Crystal; Symmetry; Case; Method; Remark; Result
iridium oxide (100) contact to tricalcium tungstate (001); -; -; ML-r2SCAN+rVV10 with HSE06 band edges; this method failed a lab check; electron barrier 1.6 eV
a-Si₀.₉₅Al₀.₀₅O₁.₄₃₆N₀.₃₅₉; -; -; ML-hybrid DFT (HSE06); a learned potential made the glass; predicted gap with tail states 5.0 eV
iron(100)/SiGe(110); -; -; ML-r2SCAN+rVV10; this method failed a lab check; work of separation 3.0 J/m²
CuCl2·2H2O; Pmna; (100) surface; ML-r2SCAN+U; -; surface energy 0.2 J/m2